amorphous Mo0.53Ta0.28Hf0.19 | ML-r²SCAN (remark: a learned potential made the glass; the modulus is about 15% above a fully relaxed glass's) | elastic modulus: 131 GPa